Rough figures, taken from calculations and perturbed at random.

The predicted band offset VBM(first layer) − VBM(second layer) for the ZnSe0.5625S0.4375/AlAs0.4375P0.3125Sb0.25 heterojunction (substrate: Ge(110)), using approximate HSE06+SOC, is -0.91 eV.
For a system consisting of an interstitial hydrogen atom at the interface of In0.5Al0.5As grown on (001)-oriented In0.5Ga0.5As (1.44×10¹⁴/cm²), the approximate r²SCAN interstitial energy in the In0.5Ga0.5As interior with respect to the main interface site is about -0.05 eV.
For a vacancy of Hf next to interstitial H in HfO2 (Pca21) (remark: v_Hf–H_i(-5) may not be converged), we find the approximate HSE Ec − ε(5-/3-) to be about 0.3 eV.
Using approximate HSE06+SOC, we find that the electron Schottky barrier shift ΔφBn for the Sb-on-Si defect in atomic layer 3 (site 4, next to 4 Si atoms) of the Si/amorphous Mo0.33Si0.67 junction, sample 2 is about -0.56 eV.
The approximate HSE result for the complex binding energy (Fermi energy at the valence band edge, energy released on pairing) of Te on a lattice site neighboring a F interstitial defect (Te_{Si}–F_{i}) in elemental silicon (Si) is about 0.1 eV.
Method: approximate HSE; property: metastable Ec − ε(-/0); structure: a vacancy of In next to a vacancy of O in bixbyite In2O3 (Ia-3); value: 1.5 eV.
